Estimates for ideal, clean interfaces

surrogate r2SCAN+rVV10 gives AgInSe2(110)/ZnTe(110) a work of separation of 0.88 J/m².
surrogate r2SCAN+rVV10 predicts that Zn3Mo2O9(001)/LuNbO4(010) has a work of separation of 1.27 J/m².
surrogate r2SCAN+rVV10 predicts that P4/mbm Nb3B2(110) on Pm-3m YZn(111) has a work of separation of 3.62 J/m².
surrogate r2SCAN+rVV10 predicts that BaAg2(011)/LuN(100) (remark: this method failed a lab check: work of separation) has a work of separation of 0.65 J/m².